KErTe₂ (No. 166) was studied in ML-r2SCAN+rVV10, where its electron effective mass equals 0.5 m_e.
Within ML-r2SCAN meta-GGA, V3BeAl5 (R-3m) is found to have a bulk modulus of 125 GPa.
β-AlGaO3/β-Al0.75Ga1.25O3 on β-Al0.5Ga1.5O3(001) was studied in an ML model of a dielectric-dependent hybrid with spin–orbit coupling (remark: this method failed a lab check), where its conduction band offset (β-Al₀.₇₅Ga₁.₂₅O₃ relative to β-AlGaO₃) equals -0.3 eV.
Within ML-r2SCAN+rVV10 with HSE06 band edges, monolayer PdS2 on Sn(101) (remark: this method failed a lab check) is found to have a barrier height ΦBn of 0.5 eV.
Within ML-r2SCAN+rVV10 with HSE06 band edges, Ir(111) on YAlO3(001) (orthorhombic perovskite structure) is found to have a barrier height ΦBn of 4.0 eV.
Within ML-r2SCAN meta-GGA, a PdV gate on a-Al₂O₃, interfacial oxygen 4.5 nm⁻² (remark: a learned potential made the glass) is found to have an unrelaxed interfacial separation energy per unit area of 2.1 J m⁻².
Within ML-r2SCAN+rVV10, NiTe₂/1L-PtS₂ is found to have an unrelaxed separation energy per unit area of 0.3 J m⁻².
Within ML-r2SCAN+rVV10, amorphous Ta71Sb29 oxide (remark: a learned potential made the glass) is found to have a Young's modulus (Y) of 91 GPa.
BaMo4O8(PO4)2 (I-42m) was studied in ML-HSE06 hybrid DFT, where its high-frequency dielectric constant ε∞ equals 3.5.
Within ML-r2SCAN meta-GGA, Ni₂CuGa (No. 71) is found to have an ωp of 5.9 eV.
Within ML-r2SCAN meta-GGA, SrAg₂Sn₇Te₈Pb₂ (No. 191) is found to have an estimated E_gap of 0.2 eV.
Within ML-HSE06 on a learned potential's paths, Li interstitial migration in KLiThSe₃ (No. 63) (ion charge: 2, path: the easiest) is found to have an Em of 0.5 eV.